According to ML-DFT-r2SCAN, Fe₂Ni₇ [#162] has a permittivity at 633 nm (ε1) of -10.6.
According to ML-DFT-r2SCAN, Y3Cl2In3 [Cmcm] has a permittivity at 633 nm (ε1) of 1.9.
According to ML-DFT-r2SCAN, Mg₃Cd₂SiAu₂ [#141] has a permittivity at 633 nm (ε1) of -7.9.
According to ML-DFT-r2SCAN, AgVS₃ [#63] has a permittivity at 633 nm (ε1) of 12.7.
According to ML-DFT-r2SCAN, RuRh₄Au₅ [#123] has a permittivity at 633 nm (ε1) of -18.7.
At the ML-DFT-r2SCAN level, Ca₆Au₂Si₉ [#69] shows a permittivity at 633 nm (ε1) of 8.2.
According to ML-DFT-r2SCAN, Zr₄SnC₂Bi [#187] has a permittivity at 633 nm (ε1) of -0.3.
According to ML-DFT-r2SCAN, FeRh₂Au₃ [#69] has a permittivity at 633 nm (ε1) of -9.7.
At the ML-DFT-r2SCAN level, Ba₂IrGa₄Ge₃ [#115] shows a permittivity at 633 nm (ε1) of -2.3.
According to ML-r2SCAN+rVV10, MnCu₂Ni₂BiAs [#195] has a permittivity at 633 nm (ε1) of -0.5.
According to ML-DFT-r2SCAN, PdZr₄Co₅ [#123] has a permittivity at 633 nm (ε1) of 8.2.
At the ML-DFT-r2SCAN level, Sr₂Pt₅Sc [#55] shows a permittivity at 633 nm (ε1) of -0.7.
At the ML-DFT-r2SCAN level, Sc₁₅Ga₅SnPd₆Ru₁₂ [#148] shows a permittivity at 633 nm (ε1) of 3.4.
According to ML-r2SCAN+rVV10, BiIn₄S₃ [#139] has a permittivity at 633 nm (ε1) of 4.2.
At the ML-DFT-r2SCAN level, Nb5Mo4Ni [P4/mmm] shows a permittivity at 633 nm (ε1) of -6.3.
According to ML-DFT-r2SCAN, Ca2HfIr4Sn3 [P-4m2] has a permittivity at 633 nm (ε1) of 1.8.
At the ML-DFT-r2SCAN level, MnPt₂Zn₆ [#12] shows a permittivity at 633 nm (ε1) of -7.1.
According to ML-DFT-r2SCAN, Sr₂LaAu₃ [#65] has a permittivity at 633 nm (ε1) of -6.7.
According to ML-DFT-r2SCAN, La₃Zn₂Bi₂O₃ [#139] has a permittivity at 633 nm (ε1) of 13.8.
At the ML-DFT-r2SCAN level, Sc₁₆Zn₄In₆CuPd₃ [#216] shows a permittivity at 633 nm (ε1) of -1.1.
According to ML-DFT-r2SCAN, Ca₃Ir₂Si₂ [#63] has a permittivity at 633 nm (ε1) of 1.8.
According to ML-r2SCAN+rVV10, Hf6Ti6Ge4Te3As2Se3 [P3] has a permittivity at 633 nm (ε1) of 4.0.
According to ML-DFT-r2SCAN, Zr₅Sc₁₄Ti₁₄Ir₃Ru₇ [#187] has a permittivity at 633 nm (ε1) of 0.9.
According to ML-DFT-r2SCAN, Zr₃ScCo₆Si₁₀ [#123] has a permittivity at 633 nm (ε1) of 5.6.
At the ML-r2SCAN+rVV10 level, CaRhB [#129] shows a permittivity at 633 nm (ε1) of -1.9.
At the ML-DFT-r2SCAN level, CeRuSi2 [P21/m] shows a permittivity at 633 nm (ε1) of 5.5.
According to ML-DFT-r2SCAN, Y₂InGa₃ [#1] has a permittivity at 633 nm (ε1) of 4.3.
At the ML-DFT-r2SCAN level, TaAlGaNi [#187] shows a permittivity at 633 nm (ε1) of 7.4.
According to ML-DFT-r2SCAN, La₂Pd₂Al₅ [#123] has a permittivity at 633 nm (ε1) of -4.0.
According to ML-DFT-r2SCAN, P₂Zn₅ [#15] has a permittivity at 633 nm (ε1) of 13.9.
According to ML-DFT-r2SCAN, La₂ZnIn [#123] has a permittivity at 633 nm (ε1) of -3.4.
At the ML-DFT-r2SCAN level, La₃Cu₂Zn₂P₄ [#164] shows a permittivity at 633 nm (ε1) of 8.7.